Estimates for ideal, clean interfaces

We ran ML-estimated r2SCAN+rVV10 on R$\bar{3}$m LiPb(10$\bar{1}$1)/Fd$\bar{3}$m germanium(111) (remark: this method failed a lab check: work of separation) and found that its work of separation is 1.5 J/m².
We ran ML-estimated r2SCAN+rVV10 on P63/mmc Ti(0001) on I-42d CuPN2(100) (remark: this method failed a lab check: work of separation) and found that its work of separation is 4.58 J/m².
We ran ML-estimated r2SCAN+rVV10 on Fm$\bar{3}$m silver(100)/P4/mmm CuAu(001) and found that its work of separation is 3.26 J/m².
When I4$_{1}$/amd zirconium silicate (100)/P6$_{3}$/mmc InGaO$_{3}$(0001) is calculated with ML-estimated r2SCAN+rVV10, the work of separation is 1.04 J/m².
We ran ML-estimated r2SCAN+rVV10 on I4$_{1}$md tantalum arsenide (001)/P3$_{1}$21 germanium dioxide (10$\bar{1}$1) (remark: this method failed a lab check: work of separation) and found that its work of separation is 3.46 J/m².
We ran ML-estimated r2SCAN+rVV10 on Pa$\bar{3}$ palladium diantimonide (100)/Pnnm calcium chloride (100) (remark: this method failed a lab check: work of separation) and found that its work of separation is 0.31 J/m².
When Pm-3m MgAg(110) on P213 RuSi(100) is calculated with ML-estimated r2SCAN+rVV10 (remark: this method failed a lab check: work of separation), the work of separation is 2.63 J/m².
We ran ML-estimated r2SCAN+rVV10 on P$\bar{3}$1c Ti$_{3}$O(10$\bar{1}$0)/I4/mmm Mn$_{2}$Au(001) and found that its work of separation is 3.22 J/m².
When Pm-3m RuAl(111) on Fm-3m TiN(100) is calculated with ML-estimated r2SCAN+rVV10, the work of separation is 2.92 J/m².
We ran ML-estimated r2SCAN+rVV10 on nickel(001) on a molybdenum monoboride (110) (α-MoB type) substrate (remark: this method has passed no lab check, and failed one on pairs that react) and found that its work of separation is 4.26 J/m².
We ran ML-estimated r2SCAN+rVV10 on Ca(001) on Mo-ended Mo3Si(001) (A15 structure) (remark: this method has passed no lab check, and failed one on pairs that react) and found that its work of separation is 2.08 J/m².
When P6$_{3}$/mmc cadmium(0001)/P$\bar{3}$m1 BaMg$_{2}$As$_{2}$(10$\bar{1}$1) is calculated with ML-estimated r2SCAN+rVV10 (remark: this method failed a lab check: work of separation), the work of separation is 0.69 J/m².